Machine-learning estimates for known or invented materials.

With ML-HSE06 + spin-orbit coupling, we obtain for the InGaAs (In fraction 0.625)/AlGaSb (Al fraction 0.5625) heterojunction, coherently strained to (001)-oriented InP0.8125Sb0.1875 (remark: this method failed a lab check) a VBM of In0.625Ga0.375As relative to Al0.5625Ga0.4375Sb of -0.43 eV.
Calculations on In0.875Al0.125P/Al0.6875Ga0.3125As0.6875Sb0.3125 on In0.25Al0.75As(001) with ML-HSE06 + spin-orbit coupling (remark: this method failed a lab check) yield a VBM of In0.875Al0.125P relative to Al0.6875Ga0.3125As0.6875Sb0.3125 of -0.56 eV.
Calculations on GaAs0.5P0.5/In0.125Ga0.875As on In0.125Ga0.875As(001) with ML-HSE06 + spin-orbit coupling (remark: this method failed a lab check) yield a VBM of GaAs0.5P0.5 relative to In0.125Ga0.875As of -0.11 eV.
With ML-HSE06 + spin-orbit coupling, we obtain for the AlP/MgS heterojunction, coherently strained to (001)-oriented ZnS0.0625Se0.9375 (remark: this method failed a lab check) a VBM of AlP relative to MgS of 1.83 eV.
With ML-HSE06 + spin-orbit coupling, we obtain for the InAlP (In fraction 0.25)/Ge heterojunction, coherently strained to (001)-oriented GaAs (remark: this method failed a lab check) a VBM of In0.25Al0.75P relative to Ge of -1.43 eV.
With ML-HSE06 + spin-orbit coupling, we obtain for the In0.875Al0.125As0.8125Sb0.1875/In0.375Al0.625As0.6875Sb0.3125 heterojunction, coherently strained to (001)-oriented GaSb (remark: this method failed a lab check) a VBM of In0.875Al0.125As0.8125Sb0.1875 relative to In0.375Al0.625As0.6875Sb0.3125 of 0.04 eV.
Calculations on InP/In0.3125Al0.625Ga0.0625As on CdS0.125Se0.875(001) with ML-HSE06 + spin-orbit coupling (remark: this method failed a lab check) yield a VBM of InP relative to In0.3125Al0.625Ga0.0625As of -0.17 eV.
Calculations on In0.4375Al0.5625As0.375Sb0.625/In0.8125Al0.1875As0.125P0.875 on InAs0.375Sb0.625(110) with ML-HSE06 + spin-orbit coupling (remark: this method failed a lab check) yield a VBM of In0.4375Al0.5625As0.375Sb0.625 relative to In0.8125Al0.1875As0.125P0.875 of 0.30 eV.
With ML-HSE06 + spin-orbit coupling, we obtain for the ZnCdSe (Zn fraction 0.125)/ZnSTe (Te fraction 0.8125) heterojunction, coherently strained to (110)-oriented GaSb (remark: this method failed a lab check) a VBM of Zn0.125Cd0.875Se relative to ZnS0.1875Te0.8125 of -0.72 eV.
Calculations on the InAlAs (In fraction 0.8125)/AlAsP (P fraction 0.0625) heterojunction, coherently strained to (001)-oriented InP with ML-HSE06 + spin-orbit coupling (remark: this method failed a lab check) yield a VBM of In0.8125Al0.1875As relative to AlAs0.9375P0.0625 of 0.38 eV.
Calculations on the GaPSb (Sb fraction 0.875)/AlAsSb (Sb fraction 0.6875) heterojunction, coherently strained to (001)-oriented InP with ML-HSE06 + spin-orbit coupling (remark: this method failed a lab check) yield a VBM of GaP0.125Sb0.875 relative to AlAs0.3125Sb0.6875 of 0.57 eV.
Calculations on Zn0.375Cd0.625Se/ZnS0.3125Te0.6875 on InP(001) with ML-HSE06 + spin-orbit coupling (remark: this method failed a lab check) yield a VBM of Zn0.375Cd0.625Se relative to ZnS0.3125Te0.6875 of -0.64 eV.
With ML-HSE06 + spin-orbit coupling, we obtain for the SiGe (Ge fraction 0.03125)/Si0.25Ge0.625Sn0.125 heterojunction, coherently strained to (110)-oriented Ge (remark: this method failed a lab check) a VBM of Si0.96875Ge0.03125 relative to Si0.25Ge0.625Sn0.125 of -0.58 eV.
Calculations on GaAs0.5Sb0.5/GaAs on Ge(110) with ML-HSE06 + spin-orbit coupling (remark: this method failed a lab check) yield a VBM of GaAs0.5Sb0.5 relative to GaAs of 0.68 eV.
With ML-HSE06 + spin-orbit coupling, we obtain for the Ge/AlGaSb (Al fraction 0.5) heterojunction, coherently strained to (110)-oriented GaAs (remark: this method failed a lab check) a VBM of Ge relative to Al0.5Ga0.5Sb of -0.32 eV.
With ML-HSE06 + spin-orbit coupling, we obtain for the AlN/In0.3125Al0.1875Ga0.5N heterojunction, coherently strained to (10−10)-oriented GaN (remark: this method failed a lab check) a VBM of AlN relative to In0.3125Al0.1875Ga0.5N of -0.74 eV.
With ML-HSE06 + spin-orbit coupling, we obtain for In0.5625Al0.4375P/GaP on GaAs(001) (remark: this method failed a lab check) a VBM of In0.5625Al0.4375P relative to GaP of -0.40 eV.
Calculations on the In0.3125Al0.6875As0.6875Sb0.3125/InAlP (In fraction 0.875) heterojunction, coherently strained to (001)-oriented In0.625Al0.375As with ML-HSE06 + spin-orbit coupling (remark: this method failed a lab check) yield a VBM of In0.3125Al0.6875As0.6875Sb0.3125 relative to In0.875Al0.125P of 0.47 eV.
With ML-HSE06 + spin-orbit coupling, we obtain for the In0.375Ga0.625As0.5625Sb0.4375/In0.25Al0.5625Ga0.1875As0.5Sb0.5 heterojunction, coherently strained to (110)-oriented GaSb (remark: this method failed a lab check) a VBM of In0.375Ga0.625As0.5625Sb0.4375 relative to In0.25Al0.5625Ga0.1875As0.5Sb0.5 of 0.22 eV.
With ML-HSE06 + spin-orbit coupling, we obtain for the ZnSe/Al0.875Ga0.125As0.9375P0.0625 heterojunction, coherently strained to (110)-oriented In0.25Al0.75P (remark: this method failed a lab check) a VBM of ZnSe relative to Al0.875Ga0.125As0.9375P0.0625 of -0.54 eV.
With ML-HSE06 + spin-orbit coupling, we obtain for the HgZnS (Hg fraction 0.5)/ZnSeTe (Te fraction 0.1875) heterojunction, coherently strained to (001)-oriented ZnSe (remark: this method failed a lab check) a VBM of Hg0.5Zn0.5S relative to ZnSe0.8125Te0.1875 of -0.62 eV.
Calculations on Si0.375Ge0.625/Si0.3125Ge0.6875 on Ge(001) with ML-HSE06 + spin-orbit coupling (remark: this method failed a lab check) yield a VBM of Si0.375Ge0.625 relative to Si0.3125Ge0.6875 of -0.03 eV.
With ML-HSE06 + spin-orbit coupling, we obtain for the Ge/Si0.25Ge0.6875Sn0.0625 heterojunction, coherently strained to (001)-oriented Si0.5Ge0.5 (remark: this method failed a lab check) a VBM of Ge relative to Si0.25Ge0.6875Sn0.0625 of 0.11 eV.
Calculations on the GaAlAs (Ga fraction 0.6875)/HgCdS (Hg fraction 0.25) heterojunction, coherently strained to (001)-oriented InAs with ML-HSE06 + spin-orbit coupling (remark: this method failed a lab check) yield a VBM of Ga0.6875Al0.3125As relative to Hg0.25Cd0.75S of 1.06 eV.
With ML-HSE06 + spin-orbit coupling, we obtain for the InAs/CdSe heterojunction, coherently strained to (001)-oriented GaSb (remark: this method failed a lab check) a VBM of InAs relative to CdSe of 0.78 eV.
Calculations on In0.1875Al0.8125As0.125P0.875/Al0.5Ga0.5As on InP(001) with ML-HSE06 + spin-orbit coupling (remark: this method failed a lab check) yield a VBM of In0.1875Al0.8125As0.125P0.875 relative to Al0.5Ga0.5As of -0.43 eV.
Calculations on the AlGaP (Al fraction 0.8125)/In0.3125Al0.6875As0.375P0.625 heterojunction, coherently strained to (001)-oriented GaAs with ML-HSE06 + spin-orbit coupling (remark: this method failed a lab check) yield a VBM of Al0.8125Ga0.1875P relative to In0.3125Al0.6875As0.375P0.625 of -0.16 eV.
With ML-HSE06 + spin-orbit coupling, we obtain for the Cd0.5625Mg0.4375S0.875Te0.125/In0.4375Al0.1875Ga0.375As0.6875Sb0.3125 heterojunction, coherently strained to (001)-oriented InAs (remark: this method failed a lab check) a VBM of Cd0.5625Mg0.4375S0.875Te0.125 relative to In0.4375Al0.1875Ga0.375As0.6875Sb0.3125 of -1.33 eV.
Calculations on the GaAsP (P fraction 0.0625)/In0.6875Ga0.3125As0.3125P0.6875 heterojunction, coherently strained to (001)-oriented GaAs with ML-HSE06 + spin-orbit coupling (remark: this method failed a lab check) yield a VBM of GaAs0.9375P0.0625 relative to In0.6875Ga0.3125As0.3125P0.6875 of 0.13 eV.
Calculations on the Al0.9375Ga0.0625As0.0625P0.9375/AlAs heterojunction, coherently strained to (001)-oriented GaAs with ML-HSE06 + spin-orbit coupling (remark: this method failed a lab check) yield a VBM of Al0.9375Ga0.0625As0.0625P0.9375 relative to AlAs of -0.28 eV.
With ML-HSE06 + spin-orbit coupling, we obtain for the SiGe (Ge fraction 0.03125)/InAlP (In fraction 0.125) heterojunction, coherently strained to (001)-oriented Al0.375Ga0.625P (remark: this method failed a lab check) a VBM of Si0.96875Ge0.03125 relative to In0.125Al0.875P of 0.65 eV.
Calculations on the AlN/In0.125Al0.375Ga0.5N heterojunction, coherently strained to (0001)-oriented Al0.5625Ga0.4375N with ML-HSE06 + spin-orbit coupling (remark: this method failed a lab check) yield a VBM of AlN relative to In0.125Al0.375Ga0.5N of -0.62 eV.